Machine-learning estimates, not calculations

According to estimated HSE06 hybrid DFT, the (Mn<sub>Hf</sub>–Al<sub>Hf</sub>) defect complex in polar orthorhombic hafnium oxide (Pca2<sub>1</sub>, No. 29) (remark: shallow levels aren't counted) has an ε(1−/2−) − E<sub>v</sub> of 2.31 eV.
According to ML-predicted r2SCAN meta-GGA, C-vacancy-assisted migration of C-site As in 4H-silicon carbide (P6<sub>3</sub>mc, No. 186) (charge state -1) has a migration barrier of 4.12 eV.